ML-HSE06 + SOC predicts that Al0.125Ga0.875N/In0.125Ga0.875N on AlP(0001) (remark: this method failed a lab check) has an Ec(In0.125Ga0.875N) - Ec(Al0.125Ga0.875N) of -0.5 eV.